Predictions of a model fitted to DFT for possibly hypothetical materials (not simulated directly)

1. Ba4GeO6 (R-3c), at 300 K: ML-DFT-r2SCAN monoisotopic lattice thermal conductivity 2.24 W/(m·K)
2. Ba3Al3N5 (C2/c): ML-r2SCAN+rVV10 isotopically pure average lattice thermal conductivity at 300 K (r2SCAN, BTE) 3.09 W/(m·K)